Estimates, from a fitted model

# ML-estimated longitudinal sound speed [km s⁻¹]; ML-estimated thermal expansion coefficient α [10⁻⁶/K]; ML-estimated formation enthalpy [eV/atom]; ML-estimated thermal conductivity [W/(m K)]; ML-estimated mean atomic volume [Å³]
Zr3GeC2 | 6.9, 7.5, -1.02, 27, 15.0
Co0.9Rh0.1 | 5.7, 12, -0.02, 100, 11.5
Cu2Ca | 4.3, 19, -0.13, 80, 18.4
SrH4SO6 [C2/c] | 4.7, 23, -1.75, 1.1, 10.7
MnCu0.99K0.01As [P4/nmm] | 4.2, 19, -0.20, 4.2, 15.4
Zn2.98Zr0.02Sb2 | 3.6, 17, -0.12, 1.8, 24
Cu0.04Cs0.96InTe2 | 2.3, 26, -0.80, 0.56, 41
Fe5Sn7Pd | 4.4, 16, -0.12, 7.6, 18.1
Bi3Er4 | 3.2, 13, -0.87, 2.3, 28
PbWTe3 | 2.6, 11, -0.18, 1.3, 29
Pt0.08K0.92 | 2.3, 56, -0.04, 54, 68
Pr2Tm3 | 2.9, 12, -0.09, 9, 31
CrGaInSb3 | 3.8, 12, -0.15, 2.3, 25
SrMgGe2O6 | 6.1, 9, -2.59, 3.8, 12.5
Ag2S0.9Se0.1 | 3.1, 21, -0.12, 0.27, 19.3
CaSbPt | 4.0, 14, -1.01, 21, 22
HfNiBi | 3.8, 11, -0.41, 12, 19.3
Zn3GeC2 | 5.6, 11, 0.18, 6.6, 13.3
AgTbS2 | 4.0, 12, -1.53, 1.0, 22
IrS | 4.8, 6.1, -0.36, 32, 15.4
VRbAs2Cl2O9 | 3.6, 22, -1.50, 1.8, 17.0
Al4As4HgS | 5.0, 5.4, -0.58, 3.2, 23
AlBa3K3As4 | 3.4, 21, -0.95, 0.8, 33
Au2ZnO4 | 4.3, 9, -0.62, 5.2, 12.0
Ag3SbTe4 | 2.7, 18, -0.11, 5.4, 28
MoFeSe | 4.4, 13, -0.27, 4.6, 15.5
Ca0.92Ni4V6.71Sn5.29 | 5.3, 11, -0.26, 3.6, 16.7
MgRb2Br4 | 2.8, 34, -1.99, 0.8, 34
FeSi2F11 | 4.1, 17, -3.12, 2.5, 13.5
CaCuTi2O6 | 7.8, 10, -2.88, 2.5, 10.8
FeWZr | 4.9, 7.5, -0.15, 15, 16.3
RhZrAs | 5.6, 9, -1.13, 6.2, 16.3